# Learned estimates of DFT results for possibly hypothetical materials

With ML-r²SCAN+rVV10 with HSE06 band edges, we obtain for a WS₂(0001)/MgNb₂O₆(110) junction, coincidence cell 2 a valence offset (film less substrate) of 2.70 eV.